Approximate values: calculated results with some random noise added.

We report the approximate r2SCAN with HSE06 band edges Φ_Bp for Pd3Sn on Ge(111) (remark: this method failed its lab check) as about -0.09 eV.
This section concerns the CdSe (0001)/ZrW2 interface (remark: this method failed its lab check), whose Φ_Bp in approximate r2SCAN with HSE06 band edges is about 2.54 eV.
For the AlSb (001)/Lu3Si5 interface (remark: this method failed a lab check: a barrier's change between two contacts on one III–V crystal; this method failed a lab check: a barrier's change between two nitrides or other such compounds on Si or Ge), the Φ_Bp at the approximate r2SCAN with HSE06 band edges level of theory is about 0.70 eV.
The approximate r2SCAN with HSE06 band edges value of the Φ_Bp for the CrFe/amorphous Al2O3 interface (remark: a learned potential made the glass; doubtful) is 4.44 eV.
With approximate r2SCAN with hybrid band edges, the ΔE_v (MoSe2 relative to Ti0.6Si0.4O2) for the interface between amorphous TixSi1−xO2 (x = 0.6) and monolayer MoSe2 (remark: a learned potential made the glass; this method failed its lab check) is 3.1 eV.
Approximate r2SCAN with HSE06 band edges puts the Φ_Bp for AuGa on Si(111) (remark: this method failed its lab check) at 0.1 eV.
